Neural-network predictions for materials that may not exist (not first-principles results).

[ML-r2SCAN] amorphous Sb42Sr31La27 oxide (remark: a learned potential made the glass): formation energy = -2.7 eV/atom
[ML-r2SCAN] As2SeY3(11-20) surface in P-3m1: work function = 3.0 eV
[ML-r2SCAN+rVV10 with HSE06 band edges] MgO2H2(0001) on top of Cu2ZnSiTe4(110): valence offset (film less substrate) = -1.3 eV
[ML-HSE06 + spin-orbit coupling] interface of Si0.625Ge0.3125Sn0.0625 with SiSn (Sn content 6.25%), pseudomorphic on Si(001) (remark: this method failed a lab check): electron barrier from the first layer into the second = -0.1 eV
[ML-r2SCAN+rVV10 with HSE06 band edges] AgMg(110) on TiO2(110) (rutile structure): electron barrier = 0.4 eV
[ML-r2SCAN] Au4Ga10La5Mg5Ni6 in Cmmm: energy of formation = -0.6 eV/atom
[ML-r2SCAN] MgNaSc4Se8Y2 in P3m1: shear modulus = 38 GPa
[ML-r2SCAN+U] As3Fe2GaO12 in P6_3/m, neutral As-site vacancy, As-rich: defect formation energy = 8.5 eV
[ML-HSE06 + spin-orbit coupling] interface of AlAsSb (Sb content 25%) with In0.4375Al0.4375Ga0.125As, pseudomorphic on In0.375Al0.625As(001) (remark: this method failed a lab check): electron barrier from the first layer into the second = -0.3 eV
[ML-r2SCAN+rVV10 with HSE06 band edges] CuAu(101) on Nb2O5(100) (B-type pentoxide structure): electron barrier = 0.4 eV
[ML-r2SCAN] Pt5AgP in P4/mmm: predicted band gap = 0.0 eV
[ML-r2SCAN] P2PdRhSr in I-4m2: phonon-limited resistivity at 300 K = 51 μΩ cm
[ML-r2SCAN] HfZn2Si in P4/mmm, neutral Zn vacancy, Zn-rich: defect formation energy = 0.5 eV
[ML-r2SCAN] Au2Ge2Sr5 in Cmce: bulk modulus = 36 GPa
[ML-r2SCAN] Nb3Ir/Ga2AsSb(001) stack: interface energy = 0.9 J/m²
[ML-r2SCAN] Hf3N8Sc4W(011) surface in Pmmn: surface energy = 2.1 J/m2
[ML-r2SCAN] PdH on Ge(110): interface energy = -0.3 J/m²
[ML-r2SCAN+rVV10 with HSE06 band edges] Pt3Sn(111) on Si2N2O(010) (sinoite structure): electron barrier = 4.7 eV
[an ML model of a learned potential] S0.37Ge0.29Se0.18As0.16 glass: density = 3.5 g/cm³
[ML-r2SCAN] KLiO7S2(110) surface in P-1, from the bulk band edges: ionization energy = 7.8 eV
[ML-r2SCAN] Y3Ag on a-SiO2 (remark: a learned potential made the glass; this method failed a lab check): effective work function = 3.3 eV
[ML-r2SCAN+rVV10] Cl10DyInKTl2 in C2: hole mass = 6 m_e
[ML-r2SCAN+rVV10] GaNiTe2 in I-42d: plasma frequency = 2.9 eV
[ML-r2SCAN] B2Ga4Y(101) surface in I4/mmm: adsorption energy of Cl by r2SCAN = -1.7 eV